Estimates for ideal, clean interfaces

Fm-3m Au(111) on Fm-3m Cs2TeCl6(111) by ML-estimated r2SCAN+rVV10 (remark: this method failed a lab check: work of separation) => work of separation (WoS) 0.36 J/m²
P6_3/mmc Tl(10-10) on P4/nmm Ta2Se(001) by ML-estimated r2SCAN+rVV10 => work of separation (WoS) 0.56 J/m²
Fm-3m KBr(100) on P4_2/m PdS(001) by ML-estimated r2SCAN+rVV10 => work of separation (WoS) 0.46 J/m²
Pm-3m NiAl(110) on Imma Zn2SnO4(010) [spinel (110)] by ML-estimated r2SCAN+rVV10 (remark: this method failed a lab check: work of separation) => work of separation (WoS) 2.52 J/m²
Pnma Pd3B(110) on P4_2/mnm SnO2(100) by ML-estimated r2SCAN+rVV10 (remark: this method failed a lab check: work of separation) => work of separation (WoS) 1.83 J/m²
Fm-3m Co2FeAl(110) on R-3m NaInSe2(10-14) by ML-estimated r2SCAN+rVV10 (remark: this method failed a lab check: work of separation) => work of separation (WoS) 1.26 J/m²
P4/mmm CoPt(001) on I4/mcm Nb5Ge3(211) by ML-estimated r2SCAN+rVV10 => work of separation (WoS) 4.52 J/m²
P6/mmm YGa2(10-11) on I-42d CdSiAs2(110) by ML-estimated r2SCAN+rVV10 (remark: this method failed a lab check: work of separation) => work of separation (WoS) 1.42 J/m²
P4/mmm Sr2Nb5O9(001) on Pm-3m YPt3(100) by ML-estimated r2SCAN+rVV10 => work of separation (WoS) 2.56 J/m²
P-6m2 WC(11-20) on P3_121 GeO2(10-11) by ML-estimated r2SCAN+rVV10 (remark: this method failed a lab check: work of separation) => work of separation (WoS) 2.45 J/m²
Pt(111) in contact with Si-ended RuSi(111) by ML-estimated r2SCAN+rVV10 (remark: this method has passed no lab check, and failed one on pairs that react) => interfacial cleavage energy 4.33 J/m²
P6/mmm YCo5(0001) on P4/mmm CuAu(001) by ML-estimated r2SCAN+rVV10 => work of separation (WoS) 3.72 J/m²
Im-3m Mo(111) on P6_3/mcm Hf5Si3(0001) by ML-estimated r2SCAN+rVV10 => work of separation (WoS) 5.27 J/m²
Pm-3m ScRh3(111) on P-3m1 Sb2Te(0001) by ML-estimated r2SCAN+rVV10 => work of separation (WoS) 2.16 J/m²
Pm-3m Ti3AlC(110) on I4_1/amd ThCl4(001) by ML-estimated r2SCAN+rVV10 (remark: this method failed a lab check: work of separation) => work of separation (WoS) 1.62 J/m²
P21212 Pd7Se4(010) on Fm-3m LaMg3(100) by ML-estimated r2SCAN+rVV10 => work of separation (WoS) 3.31 J/m²